# Learned estimates of DFT results (not simulated directly)

We ran an ML model of a dielectric-dependent hybrid + SOC on the LaxBi1−xInO3 (x = 0.5)–SrTiO3 heterointerface (substrate: Ba0.5Sr0.5Sn0.25Ge0.75O3(001)) (remark: this method failed a lab check) and found that its valence band offset ΔE_v (positive if lower in SrTiO3) is 0.62 eV.

When amorphous Ga49Bi40S11 oxide is calculated with ML-r2SCAN+rVV10 (remark: a learned potential made the glass), the E-modulus is 59 GPa.

We ran ML-HSE06 + SOC on In0.1875Ga0.8125As/In0.1875Al0.5625Ga0.25As on InP(110) (remark: this method failed a lab check) and found that its valence band offset ΔE_v (positive if lower in In0.1875Al0.5625Ga0.25As) is 0.29 eV.

When Mg on Si's site in BaSc2Si3O10 in P21/m is calculated with ML-r2SCAN with HSE06 band edges (remark: further charges may be stable), the (1−/0) defect level above the top of the valence band is 1.51 eV.